Machine-learning estimates for real and hypothetical materials (not simulated directly)

Sc8VCr7C16 in No. 166 | ML-DFT-r2SCAN | electrical resistivity at 300 K: 125 μΩ-cm
a-HfO2 covered by Cd3Sn | ML-DFT-r2SCAN (remark: a learned potential made the glass; this method failed a lab check) | effective work function of the metal on the dielectric: 3.99 eV
NaSi3BO8 in No. 4 | ML-DFT-HSE06 | estimated bandgap: 7.33 eV
Y2TeO6 in No. 15 | ML-DFT-HSE06 | estimated bandgap: 4.39 eV
non-crystalline B2O3-SiO2 (molar ratio 48.1:51.9) | ML-r2SCAN+rVV10 (remark: a learned potential made the glass) | formation energy E_f: -2.69 eV atom⁻¹
MgLaAlO4 in No. 107, T/K = 300 | ML-DFT-r2SCAN | lattice thermal conductivity κ_l in the absence of isotopic disorder: 7.7 W/(m K)
VRu2B in P-1 | ML-DFT-PBEsol | electrical resistivity at 300 K: 79 μΩ-cm
Ag2MgCl4 in No. 121 | ML-r2SCAN+rVV10 | hole effective mass: 2.80 m0
HfN(110) (rock salt structure)/Al(111) interface | ML-r2SCAN+rVV10 (remark: this method failed a lab check) | work of separation W_sep: 2.90 J/m^2
KSbO(OH)4 in No. 83, (211) slab | an ML model of the study of adsorption in HSE06 (starting from r2SCAN's structures) | energy of adsorption of H2O from the Heyd–Scuseria–Ernzerhof (HSE06) functional: -0.77 eV
Li2Mg2NiMnS2O8 in No. 21 | ML-r2SCAN+U | formation energy: -2.05 eV atom⁻¹
β-Ga1.75Al0.25O3/β-Al1.25In0.25Ga0.5O3 (substrate: β-Al0.75Ga1.25O3(001)) | an ML model of a dielectric-dependent hybrid + spin-orbit coupling (remark: this method failed a lab check) | band offset VBM(β-Al0.25Ga1.75O3) − VBM(β-Al1.25In0.25Ga0.5O3): 0.18 eV
a-Al0.7Si0.3O1.65/monolayer MoS2 interface | ML-r2SCAN with hybrid band edges (remark: a learned potential made the glass; this method failed a lab check) | ΔE_c (barrier for electrons): 2.38 eV
SnS2 in Fd-3m, (111) surface, from the bulk band edges | ML-DFT-r2SCAN | VBM depth below vacuum: 6.37 eV
monolayer SnS on In(001) | ML-r2SCAN+rVV10 with HSE06 band edges (remark: this method failed a lab check) | n-type Schottky barrier: 0.81 eV
TiGe2 contact on InAlP2(110) | ML-DFT-r2SCAN | interfacial energy: 0.91 J/m^2
a-Ni51Ta25Ge24 | ML-DFT-r2SCAN (remark: a learned potential made the glass) | formation energy E_f: -0.20 eV atom⁻¹
Ca3HfPdPt16 in No. 160 | ML-r2SCAN+rVV10 | bare plasma frequency ω_pl: 3.83 eV
SrCaS2O6 in No. 31 | ML-DFT-r2SCAN | shear modulus G: 24.9 GPa
Mo3Ga contact on β-Ga2O3(001) | ML-r2SCAN with HSE06 band edges (remark: this method failed a lab check) | n-type Schottky barrier: 0.62 eV
a-ZrO2 covered by Sr3Tc, with 2 interfacial O atoms per nm² | ML-DFT-r2SCAN (remark: a learned potential made the glass; this method failed a lab check) | effective work function of the metal on the dielectric: 3.48 eV
stillwellite-type BaBPO5, T/K = 300 | ML-DFT-r2SCAN | lattice thermal conductivity κ_l in the absence of isotopic disorder: 2.59 W/(m K)
MnS in No. 194 | ML-DFT-r2SCAN | high-frequency dielectric constant ε_∞ (r2SCAN): 7.90
K3NaH4 in No. 65 | ML-DFT-r2SCAN | hole effective mass: 2.32 m0